Machine-learning estimates, not calculations

Pm-3m YbPd(110) on P63/mmc MoS2(0001)
functional: estimated r²SCAN+rVV10
remark: this method failed a lab check: work of separation
interfacial work of separation: 1.31 J/m2

HfGeTe4(010)/CdSiAs2(110) interface
functional: estimated r²SCAN+rVV10
interfacial work of separation: 0.32 J/m2

BaMg2As2(0001)/SiGe(110) interface
functional: estimated r²SCAN+rVV10
interfacial work of separation: 0.97 J/m2

I41/amd Sn(100) on P4/mmm TaRu(101)
functional: estimated r²SCAN+rVV10
interfacial work of separation: 2.86 J/m2

Fd-3m MgCu2(100) on Fm-3m La(110)
functional: estimated r²SCAN+rVV10
interfacial work of separation: 2.53 J/m2

Zr5Ge3(0001)/La2O2Te(101) interface
functional: estimated r²SCAN+rVV10
remark: this method failed a lab check: work of separation
interfacial work of separation: 1.65 J/m2

Y2C(0001)/SrS(100) interface
functional: estimated r²SCAN+rVV10
remark: this method failed a lab check: work of separation
interfacial work of separation: 0.62 J/m2

YPt3(100)/Cu(111) interface
functional: estimated r²SCAN+rVV10
interfacial work of separation: 3.66 J/m2

V(110) on Si-ended Mo3Si(110) (A15 structure)
functional: estimated r²SCAN+rVV10
remark: this method has passed no lab check, and failed one on pairs that react
interfacial work of separation: 4.77 J/m2

Fe(110)/ZnTiO3(10−14) (ilmenite type) stack
functional: estimated r²SCAN+rVV10
remark: this method failed a lab check: a work of adhesion's change between two substrates
interfacial work of separation: 1.82 J/m2

P42/mnm IrO2(110) on Pnnm NiSb2(101)
functional: estimated r²SCAN+rVV10
interfacial work of separation: 1.91 J/m2

Ba2HfS4(001)/RbCaF3(100) interface
functional: estimated r²SCAN+rVV10
interfacial work of separation: 0.6 J/m2

Na2PtO2(010)/PbClF(001) interface
functional: estimated r²SCAN+rVV10
interfacial work of separation: 0.69 J/m2

Pd3Sn(111)/BP(111)B interface
functional: estimated r²SCAN+rVV10
remark: this method failed a lab check: work of separation
interfacial work of separation: 2.16 J/m2

CuAu(001)/Cu(110) interface
functional: estimated r²SCAN+rVV10
interfacial work of separation: 3.69 J/m2

Ni3S2(10-11)/BaSrTi2O6(110) [perovskite (100)] interface
functional: estimated r²SCAN+rVV10
remark: this method failed a lab check: work of separation
interfacial work of separation: 1.19 J/m2

SrRuO3(010)/Hf3AlN(001) interface
functional: estimated r²SCAN+rVV10
interfacial work of separation: 4.91 J/m2

P4/nbm BaAl2Te4(100) on P63/mmc MnTe(10-10)
functional: estimated r²SCAN+rVV10
interfacial work of separation: 0.29 J/m2

Al3Sc(111)/Li-terminated LiAlO2(101) (γ-LiAlO2 type) stack
functional: estimated r²SCAN+rVV10
remark: this method failed a lab check: a work of adhesion's change between two substrates
interfacial work of separation: 0.88 J/m2

Os(0001)/Li2SiO3(100) (lithium metasilicate type) stack
functional: estimated r²SCAN+rVV10
remark: this method failed a lab check: a work of adhesion's change between two substrates
interfacial work of separation: 0.61 J/m2

HfMo2(110)/Pt3Ge(112) interface
functional: estimated r²SCAN+rVV10
interfacial work of separation: 5.49 J/m2

Lu2Ti2O7(100)/polar orthorhombic ZrO2(100) interface
functional: estimated r²SCAN+rVV10
interfacial work of separation: 2.22 J/m2

Fe3Si(110)/Cu3TaSe4(110) interface
functional: estimated r²SCAN+rVV10
remark: this method failed a lab check: work of separation
interfacial work of separation: 1.23 J/m2

P6422 TaSi2(10-10) on Cmcm InBr(010)
functional: estimated r²SCAN+rVV10
remark: this method failed a lab check: work of separation
interfacial work of separation: 1.36 J/m2

PrHg(111)/HgIn(01-12) interface
functional: estimated r²SCAN+rVV10
interfacial work of separation: 1.87 J/m2

Cd(10-10)/Mg2Si(110) interface
functional: estimated r²SCAN+rVV10
remark: this method failed a lab check: work of separation
interfacial work of separation: 1.19 J/m2

P6/mmm YCo5(10-10) on Cmcm BaPd(010)
functional: estimated r²SCAN+rVV10
interfacial work of separation: 2.22 J/m2

Nb3Se4(10-10)/Ti4O5(101) interface
functional: estimated r²SCAN+rVV10
interfacial work of separation: 1.87 J/m2

HfW2(100)/Y3TaO7(010) interface
functional: estimated r²SCAN+rVV10
remark: this method failed a lab check: work of separation
interfacial work of separation: 2 J/m2

Pt3Sn(111)/TaN-terminated TaN(11−21) (ε-TaN structure) stack
functional: estimated r²SCAN+rVV10
remark: this method has passed no lab check, and failed one on pairs that react
interfacial work of separation: 2.97 J/m2

Re(0001)/CaSnO3(001) (orthorhombic perovskite type) stack
functional: estimated r²SCAN+rVV10
remark: this method failed a lab check: a work of adhesion's change between two substrates
interfacial work of separation: 2.31 J/m2

Au(111)/Ta2C(01−12) (anti-CdI2 type) stack
functional: estimated r²SCAN+rVV10
remark: this method has passed no lab check, and failed one on pairs that react
interfacial work of separation: 3.4 J/m2